Approximate values from a learned model for known or invented materials:

ML-r²SCAN with HSE06 band edges run on alpha-gadolinium metaborate, O self-interstitial, defect formation energy minimized over growth conditions (remark: further charges may be stable) finished: midgap formation energy = 0.76 eV
ML-r²SCAN+rVV10 with HSE06 band edges run on cubic ordered GaSb0.25As0.75 (P-43m, No. 215), C substitutional on Sb, defect formation energy minimized over growth conditions (remark: further charges may be stable) finished: midgap formation energy = 1.28 eV
ML-r²SCAN with HSE06 band edges run on CaCuAs (P63/mmc), La on Ca's site, in the growth that favours it most (remark: further charges may be stable) finished: midgap formation energy = 0.88 eV
ML-r²SCAN+rVV10 with HSE06 band edges run on Na2PdSe2 (Cmc21), Na vacancy, in the growth that favours it most (remark: further charges may be stable) finished: midgap formation energy = 0.56 eV
ML-r²SCAN+rVV10 with HSE06 band edges run on orthorhombic Sr2CaP2 (Ibam, No. 72), H at an interstitial site, defect formation energy minimized over growth conditions (remark: further charges may be stable) finished: midgap formation energy = 1.04 eV
an ML model of the study of a defect (r²SCAN+rVV10, against HSE06's band edges, with one trapped carrier's self-interaction removed) run on hexagonal zinc telluride (P63mc, No. 186), Bi substitutional on Te (remark: further charges may be stable) finished: formation energy of the defect with the Fermi level at mid-gap, under growth conditions that favour it = 0.52 eV
an ML model of the study of a defect (r²SCAN, against HSE06's band edges, with one trapped carrier's self-interaction removed) run on tetragonal CuZn2AlTe4 (I-42m, No. 121), Sb substitutional on Te (remark: further charges may be stable) finished: formation energy of the defect with the Fermi level at mid-gap, under growth conditions that favour it = 0.44 eV
ML-r²SCAN with HSE06 band edges run on CdGeP2 (I-42d), As on Ge's site, in the growth that favours it most (remark: further charges may be stable) finished: midgap formation energy = 1.14 eV
ML-r²SCAN with HSE06 band edges run on Mo2O4(P2O7) (Pnma), C on O's site, in the growth that favours it most (remark: further charges may be stable) finished: midgap formation energy = 4.91 eV
an ML model of the study of a defect (r²SCAN+rVV10, against HSE06's band edges) run on cinnabar-type mercury telluride, H at an interstitial site (remark: further charges may be stable) finished: formation energy of the defect with the Fermi level at mid-gap, under growth conditions that favour it = 1.47 eV
ML-r²SCAN with HSE06 band edges run on trigonal NaLi2AcAs2 (P-3m1, No. 164), Li self-interstitial, defect formation energy minimized over growth conditions (remark: further charges may be stable) finished: midgap formation energy = 0.27 eV
ML-r²SCAN with HSE06 band edges run on trigonal Rb3Y2ScSe2S4 (P-3m1, No. 164), Se vacancy, defect formation energy minimized over growth conditions (remark: further charges may be stable) finished: midgap formation energy = -0.27 eV
ML-r²SCAN with HSE06 band edges run on triclinic Ca3ZnBi2PbO8 (P-1, No. 2), F substitutional on O, defect formation energy minimized over growth conditions (remark: further charges may be stable) finished: midgap formation energy = 0.22 eV
ML-r²SCAN with HSE06 band edges run on orthorhombic BaRh2Ge4S6 (Pbca, No. 61), P substitutional on S, defect formation energy minimized over growth conditions (remark: further charges may be stable) finished: midgap formation energy = 0.70 eV
ML-r²SCAN with HSE06 band edges run on orthorhombic SnZrS3 (Pnma, No. 62), Zr self-interstitial, defect formation energy minimized over growth conditions (remark: further charges may be stable) finished: midgap formation energy = 1.15 eV
ML-r²SCAN with HSE06 band edges run on calcium metagermanate garnet, Al substitutional on Ge, defect formation energy minimized over growth conditions (remark: further charges may be stable) finished: midgap formation energy = 0.41 eV